Estimates, from a fitted model

For each compound: ML-estimated fundamental band gap [eV]; ML-estimated thermal conductivity [W/(m K)]; ML-estimated linear thermal expansivity [10⁻⁶/K]; ML-estimated volume per atom [Å³]; ML-estimated highest zone-centre phonon frequency [cm⁻¹]
K3Ta2VTe11 is 0.55 1.3 24 32.7 270
Rb0.95K0.05NbSe2O7 is 4.01 1.3 22 16.22 929
CeCaS3 is 2.10 1.8 12 24.5 348
Si3Ag6Bi6PbSe19 is 0.97 0.30 15 25.7 389
Rb6Ta3.97Nb0.03S25 is 2.08 0.9 27 26.1 518
As0.9V0.1O2 is 2.74 2.4 18 14.05 975
CsSe6As is 1.74 0.56 29 30.8 303
Ga3SmS6 is 2.65 1.1 11 21.5 402
GaKTe2 is 1.65 1.3 27 32.2 227
Ca0.9Sr0.1Se is 3.92 5.5 15 26.4 221
Rb2LaTaSe2O9 is 4.33 1.0 19 17.05 889
Tb0.02La0.98BN2 is 3.34 4.2 10 12.84 1527
InAs0.94Se0.06 is 0.55 9 5.5 27.9 223
K0.6Ag2.4LaP2S8 is 2.65 0.54 16 22.7 557
Pt3Hg15Cs4S20 is 1.87 0.46 19 26.1 364
Y4Ge2S3O7 is 3.28 2.7 9 15.10 711